Machine-learning estimates, not calculations

1. baddeleyite-type hafnium oxide, Ni substitutional on Hf complexed with an In substitutional on Hf: ML-estimated HSE (remark: shallow levels aren't counted) charge-state transition level (-2/-3) referenced to the VBM 1.94 eV